The ML-estimated volume per atom V₀ exhibited by Lu₀.₅₈Ce₀.₄₂VO₄ is 13.37 Å³.
For Tl₂AlGaTe₄: ML-estimated band gap ≈ 1.3 electronvolts
Na₃O₀.₉₈Se₀.₀₂Cl, ML-estimated forbidden gap: 2.44 electronvolts (RT)
The ML-estimated elastic constant C11 of AsAuO₄ is on the order of 60 gigapascals.